# A fitted model's guesses for materials that may not exist (not first-principles results)

We ran ML-DFT (r2SCAN) on TaFe5 intermetallic in F-43m, no. 216 and found that its electron-phonon resistivity at 300 K is 29.4 μΩ·cm.

When Mo2C on GaP(001) is calculated with ML-DFT (r2SCAN), the interfacial energy γ is 1.43 J/m2.

We ran ML-r2SCAN+rVV10 on Hf2Nb3S7 (hafnium niobium sulfide) in Immm, no. 71 and found that its ΔHf is -1.49 eV atom⁻¹.

We ran ML-r2SCAN+rVV10 on a (221) slab of Sc3InO (scandium indium oxide) in Pm-3m, no. 221 and found that its work function Φ is 3.60 eV.

When Na3Tl3VBr8 (sodium thallium vanadium bromide) in R-3m, no. 166 is calculated with ML-r2SCAN+U+rVV10, the ΔHf is -1.31 eV atom⁻¹.

We ran ML-DFT (r2SCAN) on GeO8SrV2(11-2) in C2/m, no. 12 (from the bulk band edges) and found that its E_vac − E_VBM is 8.12 eV.

We ran ML-hybrid DFT (HSE06) on Sr2MnS3 (strontium manganese sulfide) in Immm, no. 71 and found that its estimated Eg is 2.88 eV.

When a (112) slab of Pb2As2O7 (lead pyroarsenate) in Ima2, no. 46 is calculated with ML-r2SCAN+rVV10, the surface formation energy is 0.74 J/m2.